Machine-learning estimates, not calculations

formula  space group  case  functional  result
alpha-quartz SiO2  P3221  H interstitial immediately neighbouring an extra Li atom between lattice sites  estimated HSE06  binding energy (positive if they attract) (H_i(-1) + Li_i(+1) → H_i–Li_i(0)) 1.91 eV
Hf0.5Zr0.5O2 in hafnia's polar orthorhombic form, with Hf and Zr in alternate (001) planes  -  Ta on Hf's site next to interstitial Fe  estimated HSE06  binding energy of the pair in charge state +1 0.29 eV
zinc-blende ZnS  -  nearest-neighbor pair of an O atom at an interstitial site and Ba at a Zn site  ML-predicted HSE06  energy gain upon Ba_Zn(0) + O_i(-2) → Ba_Zn–O_i(-2) 0.53 eV
tetragonal SrTiO3  -  complex of Sc replacing a Ti atom and a Si atom occupying a Ti site  ML-predicted HSE06  binding energy associated with Sc_Ti(-1) + Si_Ti(0) → Sc_Ti–Si_Ti(-1) -0.1 eV
2H-MoS2  P63/mmc  Mg_Mo-Sr_Mo complex  ML-estimated HSE06  complex binding energy with E_F at the valence band's top 1.83 eV
rock-salt MgO  -  Al replacing a Mg atom next to a Br_O substitution  surrogate HSE06  binding energy evaluated at the valence band's top -0.47 eV
α-Al2O3  R-3c  Ge_Al-F_i pair  ML-estimated HSE06  charge-conserving binding energy for Ge_Al(+1) + F_i(+1) → Ge_Al–F_i(+2) -0.45 eV
wurtzite GaN  -  Y on the Ga site next to an extra, interstitial Be atom  ML-predicted HSE06  binding energy (Fermi level at the valence band's top) 0.37 eV
3C-SiC  -  single In atom replacing Si immediately neighbouring Cr substituting for C  ML-HSE06  binding energy of the pair in charge state +1 1.48 eV
cubic Sc2O3  Ia-3  complex of a Ga atom occupying a Sc site and interstitial Cu  estimated HSE06  complex binding energy for total charge -3 0.27 eV
w-AlN  -  empty Al lattice site and Cl substituting for N side by side  ML-HSE06  binding energy (positive if they attract) (between neutral defects) 9.5 eV
β-Ga2O3  -  interstitial lithium beside selenium in place of one oxygen atom  surrogate HSE06  binding energy with pair and constituents neutral 0.07 eV
c-Si  -  Li occupying one Si site directly beside Ge substituting for Si  estimated HSE06  binding energy in the neutral charge state 0.3 eV
monoclinic ZrO2  P21/c  In occupying one Zr site next to the Na interstitial  estimated HSE06  binding energy for In_Zr(-1) + Na_i(-1) → In_Zr–Na_i(-2) 0.35 eV
rhombohedral LaAlO3  -  Y_La-V_La complex  ML-predicted HSE06  reaction energy gain for Y_La(0) + v_La(+1) → Y_La–v_La(+1) 0.24 eV
β-Si3N4  -  iron atom at an interstitial site beside tantalum on the silicon site  ML-predicted HSE06  energy gain upon Ta_Si(-1) + Fe_i(0) → Ta_Si–Fe_i(-1) 1.32 eV